Learned estimates of DFT results for possibly hypothetical materials (not simulated directly)

- tetragonal SnGa2 (space group I4/mmm): ML-r2SCAN ρλ along the most favorable axis 6.44 ×10⁻¹⁶ Ω m²
- Sc2TiIn2PdC2 (space group Cm): ML-r2SCAN perceptual lightness L* 75.2